Calculated results with some random noise added

β-Ga2O3 (C2/m), nearest-neighbor pair of a Sn_Ga substitution and substitutional Be on the Ga sublattice / approximate HSE06 / neutral complex dissociation energy 3.93 eV
zinc-blende GaAs, Te_As-V_Ga pair / approximate HSE06 (remark: v_Ga can rearrange into a lower defect) / complex binding energy with E_F at the conduction band's bottom 1.76 eV
polar orthorhombic HfO2, nearest-neighbor pair of zirconium in place of one hafnium atom and substitutional aluminum on the hafnium sublattice / approximate HSE06 / energy gain upon Al_Hf(-1) + Zr_Hf(0) → Al_Hf–Zr_Hf(-1) -0.01 eV
α-Al2O3 (R-3c), complex of the C-on-Al substitution and F substituting for O at nearest-neighbour separation / approximate HSE06 (remark: C_Al–F_O can rearrange into a lower defect) / reaction energy gain for C_Al(+1) + F_O(+1) → C_Al–F_O(+2) 0.53 eV
wurtzite GaN, substitutional C on the N site in the first coordination shell of a single F atom replacing N / approximate HSE06 / pair binding energy at total charge +2 0.42 eV